compound; symmetry; method; density [g/cm³]
rhombohedral La₄V₂Cr₅O₂F₂; R3̄m; ML-r2SCAN+D4; 6.52
tetragonal Sr₄SnSeO₈; P4/mmm; ML-DFT-r2SCAN; 5.45
rhombohedral Y₄CuSe₃; R3̄m; ML-DFT-r2SCAN; 5.68
rhombohedral SiBAuS₃; R3m; ML-rev-vdW-DF2; 4.41
RaTa2S6; P-31m; ML-r2SCAN+rVV10; 5.44
trigonal K₃SrZr₃Ge₃; P3̄m1; ML-DFT-r2SCAN; 3.44
Cs4Mg3Zn3Te6S2; C2; ML-DFT-r2SCAN; 4.32
monoclinic Ba₆CuO₂; C2/m; ML-r2SCAN+rVV10; 3.96